Neural-network predictions for materials that may not exist:

crystal & symmetry & method & upper limit of the phonon spectrum [cm-1] \\
\hline
LiBaSb & Pnma & ML-DFT (r2SCAN) & 320 \\
SrZn₂V₂O₈ & P2₁/m & ML-r²SCAN+U & 966 \\
NaGa₂OsO₆ & P2₁/c & ML-DFT (r2SCAN) & 798 \\
MgCa₄S₅ & P3m1 & ML-DFT (r2SCAN) & 396 \\
ordered Zn₀.₄Cd₀.₂Hg₀.₄S & P-1 & ML-DFT (r2SCAN) & 336 \\
LuCoGe & P-62m & ML-DFT (r2SCAN) & 248 \\
Mn₂Se₃O₈ & C2/c & ML-r²SCAN+U & 852 \\
Cd₂Te₃O₈ & C2/c & ML-r²SCAN+U & 765 \\